Surrogate-model predictions

4H-silicon carbide, pair made of a Cl interstitial and Cl at the C position (Cl_i–Cl_C) by estimated HSE06 (remark: shallow levels aren't counted) → E(+/0) - E_VBM 2.42 eV